These calculated values have been blurred a little, so none is exact.

As for a nearest-neighbor Al_Mg–B_Mg pair in MgO (Fm-3m) (remark: Al_Mg–B_Mg can rearrange into a lower defect), the metastable charge-state transition level (+1/0) referenced to the VBM with approximate PBE0 comes out at 6.11 eV.
With exchange and correlation described by approximate DFT-r2SCAN, the metastable charge-state transition level (-1/-2) referenced to the VBM for Sn_Si in β-N4Si3 is about 3.07 eV.
If you need the metastable charge-state transition level (+3/+2) referenced to the VBM for C on O's site next to Ga on Si's site in alpha-quartz SiO2 (P3221) (remark: C_O–Ga_Si(+3) can rearrange into a lower defect; C_O–Ga_Si(+3) may not be converged; C_O–Ga_Si can rearrange into a lower defect; the host may rearrange around C_O–Ga_Si(+3)), approximate DFT-r2SCAN gives about 1.36 eV.
Q: What is the approximate DFT-HSE06 metastable charge-state transition level (0/-1) referenced to the VBM for interstitial H next to interstitial H in Cu2O (Pn-3m)? A: about 2.4 eV.
For interstitial H next to interstitial H in h-BN (P63/mmc), the metastable charge-state transition level (-1/-2) referenced to the VBM at the approximate DFT-r2SCAN level of theory is 3.41 eV.
Estimated metastable charge-state transition level (-1/-2) referenced to the VBM for Ca_Hf in monoclinic HfO2 (P2_1/c) (approximate PBE0): 1.4 eV.
For a vacancy of N next to interstitial H in β-Si3N4 (P63/m), the metastable charge-state transition level (-1/-2) referenced to the VBM at the approximate DFT-r2SCAN level of theory is 3.2 eV.
What does approximate DFT-HSE06 give for the metastable charge-state transition level (0/-1) referenced to the VBM of a nearest-neighbor Mg_Hf–Si_Hf pair in baddeleyite-type HfO2 (remark: the host may rearrange around Mg_Hf–Si_Hf(0))? 2.07 eV.
If you need the metastable charge-state transition level (+1/0) referenced to the VBM for a nearest-neighbor H_i–H_i pair in monoclinic O2Zr (P2_1/c), approximate DFT-HSE06 gives 2.11 eV.
In the case of a nearest-neighbor N_O–Zn_Ga pair in GaInO4Zn (P2/m, an ordered alloy), the metastable charge-state transition level (+1/0) referenced to the VBM from approximate DFT-r2SCAN is 0.6 eV.
According to approximate DFT-r2SCAN, the metastable charge-state transition level (+2/+1) referenced to the VBM for a nearest-neighbor O_As–Te_As pair in zinc blende AsGa equals 0.18 eV.
Within approximate DFT-HSE06, the metastable charge-state transition level (-2/-3) referenced to the VBM for a nearest-neighbor Ga_Hf–La_Zr pair in ordered Hf0.5Zr0.5O2 (Pc, an ordered alloy) comes to about 5.70 eV.
Approximate DFT-HSE06 puts the metastable charge-state transition level (0/-1) referenced to the VBM for a nearest-neighbor As_Si–Ga_Si pair in alpha-quartz O2Si at about 5.7 eV.
Next is a nearest-neighbor Hf_La–Hf_La pair in hexagonal La2O3 (P-3m1) (remark: a level of Hf_La–Hf_La(-1) may be missing), where approximate DFT-HSE06 puts the metastable charge-state transition level (-1/-2) referenced to the VBM at 5.03 eV.
When a nearest-neighbor Y_Zr–Va_O pair in zircon-type O4SiZr is treated with approximate DFT-HSE06, the metastable charge-state transition level (0/-1) referenced to the VBM is about 3.84 eV.
Going by approximate DFT-HSE06, the metastable charge-state transition level (+3/+2) referenced to the VBM for a nearest-neighbor Si_Zn–Sn_Zn pair in wurtzite OZn should be 1.50 eV.
In the case of a nearest-neighbor Si_La–O_i pair in A-type La2O3, the metastable charge-state transition level (0/-1) referenced to the VBM from approximate DFT-r2SCAN is about 0.4 eV.
What does approximate DFT-HSE06 give for the metastable charge-state transition level (0/-1) referenced to the VBM of a nearest-neighbor N_O–N_O pair in GaInO4Zn (P2/m, an ordered alloy)? 2.11 eV.
